Surrogate-model predictions

surrogate HSE06 run on diamond cubic Si, Mg on Si's site next to interstitial O finished: binding energy (positive if they attract) (Mg_Si(-1) + O_i(0) → Mg_Si–O_i(-1)) = 0.65 eV
surrogate HSE06 run on wurtzite GaN, Y_Ga-Ga_i pair finished: binding energy (positive if they attract) (Y_Ga(0) + Ga_i(+1) + 2 e⁻ → Y_Ga–Ga_i(-1)) = 0.54 eV
ML-estimated HSE06 run on zinc-blende BAs, Si on As's site next to interstitial Na finished: fixed-charge binding energy (q = 0) = 0.61 eV
ML-predicted HSE06 run on monoclinic HfO2, As_O-V_O pair finished: binding energy (positive if they attract) (As_O(-1) + v_O(-2) → As_O–v_O(-3)) = 0.64 eV